Estimates, from a fitted model

Columns: ML-estimated bulk modulus [GPa]; ML-estimated Debye temperature [K]; ML-estimated volume per atom [Å^3]
Pd1 Pt2 = 258 260 14.90
Ag7 Fe1 Se5 = 57 160 21.0
I1 S1 Sb3 = 26.2 160 31.5